Estimates, from a fitted model

Columns: ML-estimated thermal conductivity [W/(m K)]; ML-estimated atomic volume Ω [Å³]; ML-estimated Young modulus [GPa]
In₂TiS₄, 0.97, 22.2, 51
DyHoSb₆O₁₂, 1.40, 16.62, 69
EuSi₂N₂O₂, 6.5, 12.77, 168
K₉Yb₃BP₇, 1.41, 29.4, 28.5
BaSnP₂, 2.68, 28.7, 59
Cu3NbS3.07Se0.93, 2.99, 20.7, 66
P₃Sn₂Ru₂, 6.1, 17.27, 189
Rb₂Co, 12.0, 48.7, 7.0